A fitted model's guesses for materials that may not exist (not simulated directly).

1. titanium sulfide Ti15S22 (No. 160): ML-r2SCAN meta-GGA lowest-energy plasmon 20.6 eV
2. CaZrO (I41md): ML-r2SCAN meta-GGA lowest-energy plasmon 9.9 eV
3. BaBe2GeSi (No. 107): ML-r2SCAN meta-GGA lowest-energy plasmon 13.0 eV
4. Ca6Ag5Au (Cmmm): ML-r2SCAN meta-GGA lowest-energy plasmon 9.3 eV
5. Hf3Zr7 (Immm): ML-r2SCAN meta-GGA lowest-energy plasmon 12.8 eV
6. Sr4Cu5Si7Pt2 (I4/mmm): ML-r2SCAN meta-GGA lowest-energy plasmon 14.6 eV
7. La7Mg4Cu3Sn12Pd3 (No. 123): ML-r2SCAN meta-GGA lowest-energy plasmon 12.9 eV
8. Ti4Zn5IrC6 (Pmm2): ML-r2SCAN meta-GGA lowest-energy plasmon 14.9 eV